Estimated by a model fitted to DFT

surrogate r²SCAN+rVV10 gives a cubic K2PtCl6(100)/rhombohedral AlF3(01-12) stack an ideal work of separation (W_sep) of 0.19 J/m^2. surrogate r²SCAN+rVV10 gives a tetragonal Ta2Ni(211)/hexagonal Zr5Al3C(10-11) stack an ideal work of separation (W_sep) of 4.24 J/m^2. surrogate r²SCAN+rVV10 predicts that a rhombohedral Bi(01-15)/cubic ZnSe(110) stack (remark: this method failed a lab check: work of separation) has an ideal work of separation (W_sep) of 0.34 J/m^2. surrogate r²SCAN+rVV10 predicts that I41/amd WB(001) on P63/mmc Nb2GaC(0001) has an ideal work of separation (W_sep) of 5.56 J/m^2. surrogate r²SCAN+rVV10 predicts that Pb(001) in contact with Mo-ended CuAl2-structured Mo2B(001) (remark: this method has passed no lab check, and failed one on pairs that react) has a separation work of 2.15 J/m^2. surrogate r²SCAN+rVV10 gives P63/mcm Hf5Ge3(10-10) on Fm-3m MgSe(100) (remark: this method failed a lab check: work of separation) an ideal work of separation (W_sep) of 1.74 J/m^2. surrogate r²SCAN+rVV10 gives a hcp Lu(10-11)/stannite Cu2CdGeTe4(001) stack (remark: this method failed a lab check: work of separation) an ideal work of separation (W_sep) of 2.47 J/m^2. surrogate r²SCAN+rVV10 gives Pbcn W2C(101) on I41/amd ScVO4(100) (remark: this method failed a lab check: work of separation) an ideal work of separation (W_sep) of 2.38 J/m^2. surrogate r²SCAN+rVV10 gives La(001) in contact with MnP-structured PtSi(111) (remark: this method has passed no lab check, and failed one on pairs that react) a separation work of 3.1 J/m^2. surrogate r²SCAN+rVV10 gives a body-centered tetragonal In(110)/monoclinic NbTe2(20-1) stack an ideal work of separation (W_sep) of 0.61 J/m^2. surrogate r²SCAN+rVV10 predicts that Ce(001) in contact with ilmenite-structured MgTiO3(0001) (remark: this method failed a lab check: a work of adhesion's change between two substrates) has a separation work of 1.63 J/m^2. surrogate r²SCAN+rVV10 gives a bcc Mo(110)/rutile IrO2(101) stack an ideal work of separation (W_sep) of 4.91 J/m^2. surrogate r²SCAN+rVV10 gives a fcc Co(111)/cubic HfB12(111) stack an ideal work of separation (W_sep) of 5.59 J/m^2. surrogate r²SCAN+rVV10 predicts that a hexagonal NbN(10-10)/tetragonal BaSe3(100) stack (remark: this method failed a lab check: work of separation) has an ideal work of separation (W_sep) of 0.36 J/m^2. surrogate r²SCAN+rVV10 gives a tetragonal CuGaS2(110)/M-LiTa3O8(110) stack an ideal work of separation (W_sep) of 0.51 J/m^2. surrogate r²SCAN+rVV10 gives an orthorhombic VB(111)/hexagonal Ho(10-10) stack an ideal work of separation (W_sep) of 3.43 J/m^2.